crystal & method & free energy of segregation to grain boundaries [eV] \\
\hline
Mn in Cu at 700 K & ML-DFT-r2SCAN & -0.23 \\
solid solution of selenium in iridium at a temperature of 650 K & ML-DFT-r2SCAN & -1.39 \\
Zn in hcp Co at 900 K & ML-DFT-r2SCAN & -0.13 \\
Rh in Co at 900 K & ML-DFT-r2SCAN & -0.22 \\
solid solution of tin in aluminum at a temperature of 450 K & ML-DFT-r2SCAN & -0.67 \\
solid solution of thallium in titanium at a temperature of 750 K & ML-DFT-r2SCAN & -0.33 \\
Pd in hcp Co at 550 K & ML-DFT-r2SCAN & -0.26 \\
solid solution of iron in aluminum at a temperature of 800 K & ML-DFT-r2SCAN & -0.35 \\
solid solution of thallium in molybdenum at a temperature of 550 K & ML-DFT-r2SCAN & -1.37 \\
solid solution of gallium in gold at a temperature of 850 K & ML-DFT-r2SCAN & -0.29 \\
solid solution of platinum in tungsten at a temperature of 450 K & ML-DFT-r2SCAN & -1.76 \\
solid solution of nitrogen in nickel at a temperature of 700 K & ML-DFT-r2SCAN & -0.83 \\
Mg in Mo at 600 K & ML-DFT-r2SCAN & -0.52 \\
C in W at 600 K & ML-DFT-r2SCAN & -2.84 \\
solid solution of platinum in aluminum at a temperature of 800 K & ML-DFT-r2SCAN & -0.56 \\
solid solution of rhodium in copper at a temperature of 650 K & ML-DFT-r2SCAN & -0.13 \\
Cl-doped hcp-Co at 400 K & ML-DFT-r2SCAN & -1.13 \\
solid solution of magnesium in copper at a temperature of 600 K & ML-DFT-r2SCAN & -0.46 \\
solid solution of calcium in titanium at a temperature of 800 K & ML-DFT-r2SCAN & -0.31 \\
solid solution of antimony in silver at a temperature of 450 K & ML-DFT-r2SCAN & -0.19 \\
Ca in hcp Co at 550 K & ML-DFT-r2SCAN & -1.38 \\
solid solution of cadmium in copper at a temperature of 650 K & ML-DFT-r2SCAN & -0.50 \\
solid solution of boron in molybdenum at a temperature of 550 K & ML-DFT-r2SCAN & -2.96 \\
Fe in W at 750 K & ML-DFT-r2SCAN & -0.89 \\